Machine-learning estimates, not calculations

ML-predicted r2SCAN+rVV10 gives P42/mnm TiO2(100) on R-3 CaMgC2O6(10-14) a work of separation of 0.8 J/m2.
ML-predicted r2SCAN+rVV10 predicts that a thorium (110)/Mo₃Ga (110) stack has a work of separation of 3.8 J/m2.
ML-predicted r2SCAN+rVV10 predicts that a nickel monosilicide (001)/TmMg (110) stack has a work of separation of 3.3 J/m2.
ML-predicted r2SCAN+rVV10 predicts that a TbHg (100)/Nb₂₁S₈ (110) stack has a work of separation of 3.1 J/m2.
ML-predicted r2SCAN+rVV10 gives aluminum (001) deposited on TiO2-terminated cubic perovskite-structured strontium titanate (001) (remark: this method failed a lab check: a work of adhesion's change between two substrates) a work of separation of 1.2 J/m2.
ML-predicted r2SCAN+rVV10 gives scandium (0001) deposited on MnP-structured palladium monosilicide (111) (remark: this method has passed no lab check, and failed one on pairs that react) a work of separation of 3.6 J/m2.
ML-predicted r2SCAN+rVV10 gives a tantalum (110)/Zr₅Al₃C (101̄0) stack a work of separation of 4.2 J/m2.
ML-predicted r2SCAN+rVV10 predicts that a VIr₃ (100)/BaNb₄O₆ (100) stack has a work of separation of 4 J/m2.
ML-predicted r2SCAN+rVV10 gives a scandium arsenide (100)/LaMg (100) stack a work of separation of 1.6 J/m2.
ML-predicted r2SCAN+rVV10 gives P42/mnm Ti2N(111) on P21/c Ca3WO6(001) (remark: this method failed a lab check: work of separation) a work of separation of 2 J/m2.
ML-predicted r2SCAN+rVV10 predicts that P63mc ZnO(11-20) on Pnna SnWO4(010) has a work of separation of 0.8 J/m2.
ML-predicted r2SCAN+rVV10 gives a lithium cyanamide (101)/scandium vanadate (110) stack a work of separation of 0.6 J/m2.
ML-predicted r2SCAN+rVV10 gives a HoHg (100)/ThNi₂ (0001) stack a work of separation of 3.7 J/m2.
ML-predicted r2SCAN+rVV10 predicts that a CoPt (001)/distrontium germanide (001) stack (remark: this method failed a lab check: work of separation) has a work of separation of 2.5 J/m2.
ML-predicted r2SCAN+rVV10 gives a calcium fluoride (111)/copper(I) chloride (111)A stack a work of separation of 0.3 J/m2.
ML-predicted r2SCAN+rVV10 predicts that a CuAu (001)/arsenic (0001) stack has a work of separation of 1.7 J/m2.
ML-predicted r2SCAN+rVV10 predicts that P63/mmc InSe(0001) on P-31m CaSb2O6(10-11) has a work of separation of 0.3 J/m2.
ML-predicted r2SCAN+rVV10 gives a cubic gallium nitride (100)/magnesium metavanadate (001) stack a work of separation of 2.6 J/m2.
ML-predicted r2SCAN+rVV10 predicts that a V₂B₃ (111)/RbLaS₂ (101̄4) stack (remark: this method failed a lab check: work of separation) has a work of separation of 1 J/m2.
ML-predicted r2SCAN+rVV10 gives a Pt₃Si (110)/titanium trialuminide (001) stack a work of separation of 4.1 J/m2.
ML-predicted r2SCAN+rVV10 gives a lithium sulfide (111)/KErS₂ (0001) stack a work of separation of 0.4 J/m2.
ML-predicted r2SCAN+rVV10 predicts that a LaMg (110)/AuSn₄ (010) stack has a work of separation of 1.9 J/m2.
ML-predicted r2SCAN+rVV10 predicts that cadmium (0001) deposited on wolframite-structured indium tantalate (010) (remark: this method failed a lab check: a work of adhesion's change between two substrates) has a work of separation of 0.7 J/m2.
ML-predicted r2SCAN+rVV10 gives a mercury polonide (100)/Ba₂PdF₆ (100) stack (remark: this method failed a lab check: work of separation) a work of separation of 0.5 J/m2.